Learned estimates of DFT results (not calculations).

When Ag2Au3GaMg12 [Fmm2] is calculated with ML-r²SCAN, the cohesive energy is 2.49 eV/atom. When Cl6CrPbRb [P312] is calculated with ML-r2SCAN+U+rVV10, the electron mass (in the ab plane) is 16.6 m_e. We ran ML-r2SCAN+rVV10 on As2InK2Na [Cmce] and found that its Debye temperature of the mean phonon frequency is 242 K. When ScMnCoP2 [I-4m2] is calculated with ML-r²SCAN, the cohesive energy is 4.70 eV/atom. When amorphous Ge48Bi22Se22S8 is calculated with ML-r2SCAN+rVV10 (remark: a learned potential made the glass), the mean coordination is 3.4. We ran ML-r2SCAN, of the electrons alone, at long wavelengths on Li11RbAl4F24 [R3] and found that its refractive index is 1.381. When InZn11Zr [C2/m] is calculated with ML-r²SCAN, the resistivity times mean free path along worst axis is 22.2 ×10⁻¹⁶ Ω m². We ran ML-r²SCAN on B2InRu5Zn2 [P-1] and found that its reflectance (633 nm) is 49.9 %. We ran ML-r²SCAN on Ca14ZnSb [P-6m2] and found that its states at Fermi level with spin-orbit coupling is 0.71 per eV per atom. We ran ML-r2SCAN with HSE06 band edges on Sc2Sb on a Si (111) substrate (remark: this method failed a lab check) and found that its hole barrier is 0.87 eV. When Be13Mo2NdV5W5 [Pm] is calculated with ML-r²SCAN, the elastic constant (C33) is 312 GPa. When C4CaHf7N4 [R3m] is calculated with ML-r²SCAN, the interband ε2 (1.5 eV) is 5.14. We ran ML-r²SCAN on Al6In3Sr2 [P-62m] and found that its interband ε2 (0.5 eV) is 46. We ran ML-r²SCAN on Ag2InBS4 [I-4] and found that its electron polaron binding is 15 meV. We ran ML-r²SCAN on CsGa2Sb [P4/mmm] and found that its elastic constant (C33) is 56 GPa. We ran ML-r²SCAN on Mg5Sc4Sr [P-4m2] and found that its hydrostatic bulk modulus is 40 GPa. We ran ML-r²SCAN on CdO3Se [P2_1/c] and found that its electron polaron binding is 130 meV. When Ir2MoRh [Ama2] is calculated with ML-r²SCAN, the mean interband ε2 from 800 to 2500 nm is 49.4. When ordered La4Hf1.5Zr1.5O12 [C2] is calculated with ML-r²SCAN, the Debye temperature is 428 K. When Ac2AgS [P3m1] is calculated with ML-r²SCAN, the zero point energy is 19.8 meV/atom. When Bi2S6Sn3 [C2/m] is calculated with ML-r2SCAN+rVV10, the predicted band gap with spin-orbit coupling is 0.03 eV. We ran ML-r2SCAN, of the electrons alone, at long wavelengths on Bi3O7Os [P2_1] and found that its birefringence is 0.175. We ran ML-r²SCAN on BaCu2Zn4Al [Pm] and found that its reflectance (650 nm) is 64.5 %. When H17NO4SSi12 [P2_1] is calculated with ML-r2SCAN + SOC, the conduction spin splitting is 0.0 meV.